Estimated by a model fitted to DFT

LiBr(100) (Fm-3m)/BiOCl(001) (P4/nmm) by estimated r²SCAN+rVV10 -> work of interfacial separation 0.4 J/m^2
P-3m1 Ta2C(0001) on P63mc BeO(0001)A by estimated r²SCAN+rVV10 (remark: this method failed a lab check: work of separation) -> work of interfacial separation 3.2 J/m^2
NbSb2(001) (C2/m)/NaCl(100) (Fm-3m) by estimated r²SCAN+rVV10 (remark: this method failed a lab check: work of separation) -> work of interfacial separation 0.6 J/m^2
Pbcn Mo2C(010) on Pm-3m VRh3(110) by estimated r²SCAN+rVV10 -> work of interfacial separation 4.8 J/m^2
KPrTe2(10-14) (R-3m)/Si2N2O(010) (Cmc2_1) by estimated r²SCAN+rVV10 -> work of interfacial separation 1.5 J/m^2
Pd(001)/RhSi(110) by estimated r²SCAN+rVV10 (remark: this method has passed no lab check, and failed one on pairs that react) -> work of separation (WoS) 3.8 J/m^2
TiIr3(100) (Pm-3m)/TmMg(110) (Pm-3m) by estimated r²SCAN+rVV10 -> work of interfacial separation 4.5 J/m^2
Fm-3m Au(100) on Fm-3m AgBr(100) by estimated r²SCAN+rVV10 (remark: this method failed a lab check: work of separation) -> work of interfacial separation 1.2 J/m^2
KErTe2(10-14) (R-3m)/Na3P(10-10) (P6_3/mmc) by estimated r²SCAN+rVV10 -> work of interfacial separation 0.5 J/m^2
HfB2(10-11) (P6/mmm)/ZnSe2(110) (Pa-3) by estimated r²SCAN+rVV10 (remark: this method failed a lab check: work of separation) -> work of interfacial separation 2.1 J/m^2
CoSi(100) (P2_13)/Cr3Si(100) (Pm-3n) by estimated r²SCAN+rVV10 -> work of interfacial separation 4.7 J/m^2
Pbam Pb3O4(100) on P-6m2 InSe(0001) by estimated r²SCAN+rVV10 -> work of interfacial separation 0.2 J/m^2